Surrogate-model predictions

[estimated r²SCAN+rVV10] P-3m1 SrZn2P2(0001) covered by P-6m2 LiPd(10-10) (remark: this method failed a lab check: work of separation): ideal work of separation (W_sep) = 2.06 J/m^2
[estimated r²SCAN+rVV10] Ima2 Sr2In2O5(100) covered by P-4m2 InGaAs2(100) [zincblende (110)]: ideal work of separation (W_sep) = 2.05 J/m^2